Estimates for ideal, clean interfaces

According to ML-r²SCAN+rVV10, Pm-3n Mo3Si(100) on Pnma ZrPtGe(001) has a work of separation of 3.78 J/m2.

At the ML-r²SCAN+rVV10 level, cubic Li2AgSb(100) deposited on tetragonal Ba2SnO4(001) shows a work of separation of 0.84 J/m2.

At the ML-r²SCAN+rVV10 level, pseudobrookite-type Ta3N5(011) with a TiAl(101) overlayer (remark: this method failed its lab check) shows a work of separation of 2.4 J/m2.

At the ML-r²SCAN+rVV10 level, Cmcm Pd3Te2(110) on Pm-3m Pd3Sn(100) shows a work of separation of 2.56 J/m2.

At the ML-r²SCAN+rVV10 level, orthorhombic IrSi(011) deposited on TiO2(101) [P4_2/mnm] (remark: this method failed a lab check: work of separation) shows a work of separation of 1.41 J/m2.

According to ML-r²SCAN+rVV10, orthorhombic BiTi8O7(010) deposited on anti-ThCr2Si2-type Gd2BiO2(001) has a work of separation of 2.91 J/m2.

At the ML-r²SCAN+rVV10 level, bcc Li(111) deposited on tetragonal CuAlS2(101) (remark: this method failed a lab check: work of separation) shows a work of separation of 1.5 J/m2.

According to ML-r²SCAN+rVV10, Pnnm Zr2Se(100) on Pm-3m TbHg(110) has a work of separation of 1.84 J/m2.

At the ML-r²SCAN+rVV10 level, rock salt-type MgO(001) with a Pd(001) overlayer (remark: this method failed a lab check: a work of adhesion's change between two substrates) shows a work of separation of 1.04 J/m2.

At the ML-r²SCAN+rVV10 level, R-3m MoB2(01-12) on Fm-3m YP(100) shows a work of separation of 2.12 J/m2.

According to ML-r²SCAN+rVV10, P63/mmc ScAl3C3(10-10) on Fd-3m Si(111) has a work of separation of 1.5 J/m2.

At the ML-r²SCAN+rVV10 level, Pmmn Cu3Al(021) on Cmcm ScGe(111) shows a work of separation of 2.29 J/m2.

According to ML-r²SCAN+rVV10, cubic V3Sn(111) deposited on bcc Li(100) has a work of separation of 1.89 J/m2.

According to ML-r²SCAN+rVV10, hexagonal C(0001) deposited on cubic CsBr(100) (remark: this method failed a lab check: work of separation) has a work of separation of 0.13 J/m2.

According to ML-r²SCAN+rVV10, cubic ZrRu(111) deposited on TiSi2(001) [Fddd] has a work of separation of 4.56 J/m2.

According to ML-r²SCAN+rVV10, P63/m Ti3Se4(10-10) on R-3m Pt3Te4(0001) has a work of separation of 1.01 J/m2.

According to ML-r²SCAN+rVV10, cubic LaRh2(111) deposited on cubic LaZn(111) has a work of separation of 3.05 J/m2.

At the ML-r²SCAN+rVV10 level, Ruddlesden-Popper Ca3Ti2O7(110) deposited on hexagonal K3P(10-10) shows a work of separation of 0.89 J/m2.

According to ML-r²SCAN+rVV10, tetragonal Mo2B(101) deposited on hexagonal Sr(10-10) has a work of separation of 2.18 J/m2.

At the ML-r²SCAN+rVV10 level, orthorhombic SrHfO3(101) deposited on P-AuBr(001) shows a work of separation of 0.4 J/m2.

At the ML-r²SCAN+rVV10 level, Fm-3m Pt(100) on Pnma CsPbBr3(010) (remark: this method failed a lab check: work of separation) shows a work of separation of 1.15 J/m2.

According to ML-r²SCAN+rVV10, P21/m ZrS3(001) on Fm-3m GeTe(110) has a work of separation of 0.3 J/m2.

At the ML-r²SCAN+rVV10 level, P63/mmc Ti(10-11) on Pmn21 Ag3PSe4(010) (remark: this method failed a lab check: work of separation) shows a work of separation of 3.2 J/m2.

According to ML-r²SCAN+rVV10, bcc Na(110) deposited on rhombohedral RbLuO2(0001) (remark: this method failed a lab check: work of separation) has a work of separation of 0.14 J/m2.

At the ML-r²SCAN+rVV10 level, P63/mmc Mo2GaC(0001) on P63/mmc V2AlC(0001) shows a work of separation of 5.96 J/m2.

According to ML-r²SCAN+rVV10, P63/mmc MnAs(10-10) on Fd-3m C(111) (remark: this method failed a lab check: work of separation) has a work of separation of 2.96 J/m2.

At the ML-r²SCAN+rVV10 level, Mo(110) on In2O3(11−20) (corundum structure) (remark: this method failed a lab check: a work of adhesion's change between two substrates) shows a work of separation of 3.13 J/m2.

According to ML-r²SCAN+rVV10, tetragonal Mo2B(001) deposited on cubic VN(100) has a work of separation of 4.23 J/m2.

According to ML-r²SCAN+rVV10, fcc Ni(111) deposited on fluorite CaF2(111) (remark: this method failed a lab check: work of separation) has a work of separation of 0.57 J/m2.

According to ML-r²SCAN+rVV10, Cmcm YGe3(010) on P4/mmm TiAl(101) has a work of separation of 3.44 J/m2.

At the ML-r²SCAN+rVV10 level, cubic ZrMo2(100) deposited on hexagonal ZnO(11-20) (remark: this method failed a lab check: work of separation) shows a work of separation of 3.01 J/m2.

At the ML-r²SCAN+rVV10 level, litharge-type SnO(001) with an Os(0001) overlayer (remark: this method failed a lab check: a work of adhesion's change between two substrates) shows a work of separation of 1.72 J/m2.